Rough figures, taken from calculations and perturbed at random

Formula  Symmetry  System  Functional  Remark  E_B (neutral) [eV]
monoclinic HfO2  P21/c  sulfur in place of one oxygen atom beside substitutional lutetium on the hafnium sublattice  approximate HSE06  a level of Lu_Hf–S_O may be missing  1.38